Properties predicted by machine learning for possibly hypothetical materials (not first-principles results).

## Zn₂HgSi₃As₆ [Fdd2]
ML-HSE06 results
estimated energy gap: 1.4 eV